| Crystal | Space group | System | Functional | Remark | Result |
|---|---|---|---|---|---|
| Na2CrS2F | P-3m1 | - | ML-HSE06 | - | electronic permittivity 4.7 |
| 1L-BiOI in contact with Sb (01-12) | - | - | ML-r2SCAN+rVV10 with HSE06 band edges | this method failed a lab check | electron barrier -0.3 eV |
| Dy2Ni12P7 | P-6 | Dy–Ni exchange defect, charge: 0 | ML-r2SCAN | - | energy to exchange two nearby atoms 3.0 eV |
| a-BaAgSe (atomic ratio Ba:Ag:Se = 27:6:67) | - | - | ML-r2SCAN+rVV10 | a learned potential made the glass | formation energy -0.9 eV/atom |